Q: What does ML-r²SCAN+rVV10 give for orthorhombic ZrS₅(110) [Cmcm, orthorhombic]?
A: The electron work function is 5.21 eV.